Machine-learning estimates, not calculations

estimated hybrid DFT (HSE06) gives a W<sub>Al</sub>-Si<sub>Al</sub> pair in aluminum nitride AlN a pair binding energy for (Si<sub>Al</sub>–W<sub>Al</sub>) (q = -2) formed from Si<sub>Al</sub> (q = +1) + W<sub>Al</sub> (q = -2) + e⁻ (> 0 is attractive) of 1.36 eV.
ML-hybrid DFT (HSE06) gives a Re<sub>Al</sub>-Mo<sub>Al</sub> pair in corundum (Al<sub>2</sub>O<sub>3</sub>) a pair binding energy for n-type limit, E<sub>F</sub> = E<sub>c</sub> (> 0 is attractive) of 0.45 eV.
ML-hybrid DFT (HSE06) predicts that Ca on Zr's site next to Se on O's site in monoclinic ZrO2 (P21/c) has a pair binding energy for (Ca<sub>Zr</sub>–Se<sub>O</sub>) (q = +4) formed from Ca<sub>Zr</sub> (q = 0) + Se<sub>O</sub> (q = +4) (> 0 is attractive) of 1.58 eV.
ML-predicted hybrid DFT (HSE06) gives a Te<sub>Si</sub>-Al<sub>Si</sub> pair in 4H-SiC a pair binding energy for (Al<sub>Si</sub>–Te<sub>Si</sub>) (q = -1) formed from Al<sub>Si</sub> (q = -1) + Te<sub>Si</sub> (q = 0) (> 0 is attractive) of 0.16 eV.
estimated hybrid DFT (HSE06) predicts that a Ti<sub>Ge</sub>-Sr<sub>Ge</sub> pair in α-quartz GeO<sub>2</sub> (P3<sub>1</sub>21) has a pair binding energy for (Sr<sub>Ge</sub>–Ti<sub>Ge</sub>) (q = 0) formed from Sr<sub>Ge</sub> (q = 0) + Ti<sub>Ge</sub> (q = 0) (> 0 is attractive) of 0.85 eV.
surrogate hybrid DFT (HSE06) gives a Ni<sub>i</sub>-H<sub>i</sub> pair in zinc oxide ZnO a pair binding energy for n-type limit, E<sub>F</sub> = E<sub>c</sub> (> 0 is attractive) of 0.25 eV.
ML-estimated hybrid DFT (HSE06) predicts that an Y<sub>Al</sub>-Mg<sub>Al</sub> pair in rhombohedral perovskite AlLaO<sub>3</sub> has a pair binding energy for neutral defects (> 0 is attractive) of 0.19 eV.
surrogate hybrid DFT (HSE06) predicts that a Ta<sub>Si</sub>-C<sub>Si</sub> pair in Si has a pair binding energy for p-type limit, E<sub>F</sub> = E<sub>v</sub> (> 0 is attractive) of 0.21 eV.